Surrogate-model predictions for known or invented materials (not first-principles results)

We ran ML-r²SCAN on Y3Sc2InAgW7 (No. 115) and found that its shear modulus of elasticity is 53 GPa.
When zinc gallium selenide (100) [I-4]/ZnO2H2 (001) [P212121] is calculated with ML-r²SCAN+rVV10 with HSE06 band edges, the hole barrier from ZnGa2Se4 into ZnO2H2 is 1.7 eV.